# Machine-learning estimates for real and hypothetical materials (not first-principles results)

ML-r²SCAN+rVV10 predicts that orthorhombic Ca2Th4Zn5Ag5Pd2 (Pmmm, #47) has a shear modulus G of 28.3 GPa.

ML-HSE06 predicts that trigonal NaLiPuCl6 (P-31c, #163) has an electronic dielectric constant of 2.97.